Note: every value here is a machine-learned estimate of the named method's result; none was calculated or measured. Some random noise has been added.

The table lists the ML-r²SCAN+rVV10 relaxed work of separation (impurity left on the energetically preferred surface) for the Al3Sc(111)/Ta2C(0001) interface after the addition of Mn at 11.1 atoms per nm² (remark: this method has passed no lab check, and failed one on pairs that react) as 4.0 J/m2.
Estimated E_bind for neutral defects (positive = bound) for Ni on B's site next to interstitial Ru in BN (F-43m) (ML-hybrid DFT (HSE06)): 2.56 eV.
Based on ML-hybrid DFT (HSE06), the E_bind (neutral pair from neutral constituents, energy cost of separating the pair) for an interstitial B atom neighboring Ge substituting for Ga (B_i–Ge_Ga) in zincblende GaAs (#216) is estimated at about 0.72 eV.
In ML-DFT (r2SCAN), the segregation energy per atom (most stable interface position minus a position inside the semiconductor) associated with the Sb_Ge substitutional defect at the Ge(100) face beneath a layer of a-AlLaO3 (remark: an idealized interface; a learned potential made the glass) is 0.05 eV.
The value we adopt for the ML-DFT (r2SCAN) segregation energy per atom (most stable interface position minus a position inside the semiconductor) of Mg occupying one Si site where Y5Ge3 (Mn5Si3 type) meets Si(111) (remark: an idealized interface) is -2.4 eV.
For β-silicon nitride-structured Si3N4(10-10) coated with Ru(0001), with C at an areal density of 12.5 nm^-2 at the boundary (remark: this method failed its lab check), we find the ML-r²SCAN+rVV10 relaxed separation energy per unit area to be about 2.9 J/m2.
Density functional theory with ML-DFT (r2SCAN) puts the interface segregation energy (lowest-energy interface site minus semiconductor bulk site) for the C interstitial at the plane of contact between ErSi and Si(110) (remark: an idealized interface) at -2.3 eV.
ML-hybrid DFT (HSE06) binding energy E$_b$ (positive if bound) for neutral defects for the complex formed by a palladium interstitial defect and a hydrogen-for-oxygen substitution in cuprous oxide (Cu$_2$O) (Pn$\bar{3}$m): about 2.14 eV.
For a vacancy of S next to Cr on Mo's site in 2H-MoS2 (P63/mmc), we find the ML-hybrid DFT (HSE06) binding energy (neutral defects, positive means attraction) to be 1.22 eV.
Within the ML-hybrid DFT (HSE06) approximation, the binding energy (positive if they attract) (between neutral defects) for the arsenic–ruthenium complex (As_S–Ru_i) in 2H-WS2 (P6_3/mmc) takes the value 1.0 eV.
The ML-hybrid DFT (HSE06) prediction for the binding energy (positive if they attract) (between neutral defects) of an In substitutional on Mo paired with Co at an interstitial site in 2H-MoS2 (P6_3/mmc) is 0.93 eV.
As for Si containing one Pd atom in an interstitial position attached to a vacancy with four Be on neighbouring lattice sites (remark: all defects neutral), the interstitial trapping energy with ML-hybrid DFT (HSE06) comes out at 2.1 eV.
Evaluating the impurity-modified work of separation for the Pt3Sn(111)/Pd-terminated PdCoO2(0001) junction incorporating 7.9 atoms/nm² of Mn (remark: not checked against measurements) with ML-DFT (r2SCAN) gives 3.6 J/m2.
The predicted association energy for neutral pair from neutral constituents (energy cost of separating the pair) for the Sn-Hf pair (Sn<sub>Si</sub>–Hf<sub>Si</sub>) in zinc-blende Si<sub>0.5</sub>Ge<sub>0.5</sub> (F-43m, compositionally ordered alloy), using ML-hybrid DFT (HSE06), is 0.41 eV.
For Ti on Be's site next to interstitial N in wurtzite BeO (P63mc), we find the ML-hybrid DFT (HSE06) complex binding energy for neutral pair from neutral constituents (positive = bound) to be about 5.5 eV.
Method: ML-hybrid DFT (HSE06); property: binding energy (positive if they attract) (between neutral defects); structure: As on Ge's site next to interstitial Zr in diamond-cubic Ge (Fd-3m); value: about 0.4 eV.
